ML-DFT-r2SCAN gives Ca3Mg6Al16Ga8 (P3m1) a bulk elastic modulus of 64 GPa.
ML-r2SCAN+rVV10 gives MgLaSr5As5 (P1, No. 1) a bulk elastic modulus of 46 GPa.